A machine-learned model estimated all of the following values to approximate the stated functional; they are not calculations or measurements. Some random noise has been added.

In the case of the complex formed when a single hafnium interstitial joins the In4V complex in diamond cubic Si (Fd-3m), the neutral-interstitial binding energy from estimated HSE is 1.3 eV.
The estimated r²SCAN prediction for the segregation energy (final minus initial energy as the dopant leaves the semiconductor interior for the best interface site) of an interface between Ca5Ge3 and Si (110) containing a single antimony atom replacing Si (remark: an idealized interface) is -1.3 eV.
Applied to one tungsten atom adsorbed on the sheet directly beside the sulfur adatom in single-layer MoTe2 (remark: all defects neutral), estimated HSE gives the pair binding energy as about 1.3 eV.
[estimated HSE] The binding energy E_b for neutral pair from neutral constituents (> 0 is attractive) for the F_Si-Zn_i associate in zinc blende SiGe (ordered alloy) is 3.8 eV.
The work of separation that estimated r²SCAN assigns to the Re (0001)/molybdenum disilicide-type MoSi2 (001) junction incorporating chlorine impurities at 2.8e14 cm⁻² (remark: not checked against measurements) is 1.6 J/m².
System: the Ir (111)-on-rock salt-type VN (001) interface carrying sulfur at a coverage of 1/4 ML (remark: this method has passed no lab check, and failed one on pairs that react); functional: estimated r2SCAN+rVV10; work of separation (relaxed, with the impurity staying on whichever surface gives the lower energy): about 1.0 J/m².
With the estimated HSE functional, the E_b (> 0 is attractive) for neutral pair from neutral constituents for the C-Nb pair (C(P)–Nb(Ga)) in GaP works out to 2.3 eV.
If you need the interfacial segregation energy for the Ni3Sn4 (relaxed from COD 2106093)/Si (111) interface with an interstitial copper atom (remark: an idealized interface), estimated r²SCAN gives about -1.5 eV.
For a single gallium atom replacing Si at the buried interface of ScPt (relaxed from COD 1523662)-covered Si (111) (remark: an idealized interface), we find the estimated r²SCAN dopant segregation energy (best interface site relative to the semiconductor interior, negative if the interface is preferred) to be -0.31 eV.
The estimated r²SCAN value of the energy of segregation (dopant at the optimal interface site minus dopant in the semiconductor) for an interface between YIn (relaxed from COD 1539397) and Ge (110) containing the aluminum interstitial (remark: an idealized interface) is -2.8 eV.
For the segregation energy (dopant energy at the best interface site minus that inside the semiconductor) of the Pt2Ge/Si (111) heterointerface hosting phosphorus occupying one Si site (remark: an idealized interface), estimated r²SCAN yields -1.0 eV.
Q: What is the estimated r²SCAN work of separation after relaxation for an overlayer of Ag (001) on wurtzite-type ZnO (10-10) with 5.0 atoms of chromium per square nanometre at the buried interface (remark: not checked against measurements)? A: 1.8 J/m².
If you need the work of separation for a film of Pb (001) on anti-rutile-type Ti2N (111) with 1.25 ML of fluorine at the interface (remark: this method has passed no lab check, and failed one on pairs that react), estimated r2SCAN+rVV10 gives 0.5 J/m².
Entry for the Ti (0001)/fluorite-type CaF2 (111) interface with chlorine at a dose of 4.5e14 cm^-2 (remark: this method failed a lab check: a work of adhesion's change between two substrates): estimated r2SCAN+rVV10 interfacial work of separation (both surfaces relaxed, impurity retained by the one that binds it more strongly) = 0.53 J/m².
Property: relaxed separation work (lower of the values for leaving the impurity on the film or on the substrate); system: the interface between Ru (0001) and Sr-terminated orthorhombic perovskite-type SrSnO3 (010) containing chromium at a coverage of 3/4 ML (remark: this method failed a lab check: a work of adhesion's change between two substrates); estimated r2SCAN+rVV10 value: 2.0 J/m².
